According to ML-r2SCAN, Ca4Sb2S in #122 has a phonon free energy at 298 K of -33 meV/atom.
At the ML-r2SCAN and r2SCAN+rVV10 level, ZnIn2Te3Se in #1 shows an index of refraction (n) of 2.89.
According to ML-r2SCAN+U shifted to the HSE06 gap, CeCrCo9P14O50 in #147 has an absorption threshold for vertical transitions at α = 1 μm⁻¹ of 1.65 eV.
At the ML-r2SCAN level, YbCu2Si2 in Cmmm shows an abs. cross section per particle volume (small sphere in water, 700–1350 nm) of 7.11 μm²/μm³.